Estimates for ideal, clean interfaces

compound, functional, work of separation per unit area [J/m^2]
3C-Ag(110) on Cu3Au-type HfIr3(111), surrogate r²SCAN+rVV10, 2.73